Estimated by a model fitted to DFT

| Formula | Space group | Case | Functional | Result |
|---|---|---|---|---|
| 4H-SiC | - | mobile interstitial W in charge state +1 | ML-estimated r2SCAN | energy barrier for diffusion (excluding formation) 2.51 eV |
| Y2O3 | - | +3 state of the Cl_O-V_O pair, bixbyite | ML-estimated r2SCAN | activation energy for migration 1.81 eV |
| BAs | F-43m | interstitial H diffusion, zinc-blende, charge -1 | ML-estimated r2SCAN | long-range migration barrier 1.1 eV |
| InP | F-43m | interstitial Be with charge 0, zinc-blende | ML-r2SCAN | kinetic barrier to long-range diffusion 0.99 eV |
| ZrO2 | - | Se on the O site paired with a O vacancy in charge state +2, tetragonal | surrogate r2SCAN | energy barrier for diffusion (excluding formation) 1.84 eV |
| garnet Y3Al5O12 | - | C on the O site paired with a O vacancy in the +2 charge state | estimated r2SCAN | migration barrier 1.73 eV |
| Si2N2O | Cmc21 | diffusing Sn interstitials in the 0 charge state, orthorhombic | ML-r2SCAN | kinetic barrier to long-range diffusion 0.86 eV |
| bixbyite Sc2O3 | - | interstitial Nb atom in charge state +1 | estimated r2SCAN | kinetic barrier to long-range diffusion 2.05 eV |